Estimates, from a fitted model

# ML-estimated volume per atom [Å^3]; ML-estimated bulk modulus K [GPa]; ML-estimated Debye temperature θ_D [kelvin]
YAlP2H5NO9 = 9.96 57 500
P-31c CrNdS6Te = 22.2 45.3 260
NbH7C4N2I6 = 21.0 10.4 150
Ba5Li2S15W3 = 24.7 37.1 220
I-42d BaSiSb2 = 32.7 37.9 190
P-1 Ga2Mo7Cl8 = 20.9 41.2 210
K4Sb6Se3O24 = 15.26 48.8 310
K7In3CoP5 = 29.4 27.2 230
LiInAsHO3 = 13.47 46.3 300
WSe6I0.85O0.15Cl6 = 28.8 12.9 130
KSnAsS4 = 26.6 17.7 190
Ga2Zr2O7 = 11.16 208 600
Y3AuS6 = 22.4 76 270
KMnF6 = 14.09 16.6 230
PrMn2Si1.2Ge0.8 = 17.48 99 400
Sb0.6Na0.4Si0.4Zr0.6O3 = 13.77 83 400
Ba2SrP4H6O16 = 11.87 48.2 370
CaLa2As2O9 = 13.88 111 420
Cs2SP2O10 = 17.33 25.0 250
Rb4PbO4 = 23.1 31.4 180
Mn7V2O12 = 11.98 114 440
Ba3Ca4B3O9F5 = 13.84 83 390
TeC4O4 = 15.30 11.6 210
K2Si3GeO9 = 13.15 83 560
Ba3CoRhO6 = 15.35 109 290
Sn2Ge = 29.9 54 240
Cu3ICl9 = 24.5 15.6 170
I41/acd CuH2Zn2Cl3O2 = 15.56 31.2 240
PtNiC4 = 10.50 168 440
B3SnH10Br3O = 14.29 11.1 180
KNb3CuO9 = 13.12 96 410
GdSc(FeO3)2 = 11.21 179 520